Estimates, from a fitted model

Columns: ML-estimated volume per atom [Å³]; ML-estimated enthalpy of formation [eV/atom]
CsNb3Fe2Te2O15 | 14.92 -2.14
Nd2Mo3O12 | 15.25 -2.61
CoMg2F4 | 11.32 -3.18
S2Sc2Se3Sn2 | 24.0 -1.27
Ag3CsGe2P6O25 | 14.08 -1.93
F11FeKZr2 | 14.93 -3.58
LiI0.52Cl0.48 | 22.9 -1.73
TaZr2TeH6Cl5 | 19.15 -1.06
Mo2SrK2O8 | 16.69 -2.42
PdIn2 | 20.9 -0.48
Cu2P8Pt7Br6 | 20.5 -0.52
TaH8Si4O2Cl2 | 15.20 -0.73
MoS1.94Se0.06 | 17.78 -0.98
Sr4CuSn2Sb5 | 30.9 -0.76
SrAsS3 | 24.6 -1.11
LaTi0.43Ni0.57O3 | 12.12 -3.13
Zn5P3ClO12 | 12.70 -2.25
Cu2SrSiGeS6 | 20.4 -0.94
ErFeS2O9 | 12.34 -2.13
CaGe7P10 | 20.9 -0.22
SrNa2H2S2O9 | 11.94 -2.01
PbAg2ZrS4 | 21.9 -0.82
zinc indate | 12.57 -1.89
HfNH5C6Cl4O2 | 15.50 -0.71
Sn2Pd3Eu | 20.1 -0.80
Zr4S3O4 | 14.81 -2.93
KErCl4 | 29.5 -2.51
BaYSi3Au | 22.7 -0.72
Li4Be3As3BrO12 | 12.22 -2.22
V2H4C8SCl4 | 14.99 -0.33
Al2P3H11O13 | 9.84 -1.79
KAs2Br3O13 [Ima2] | 15.71 -0.54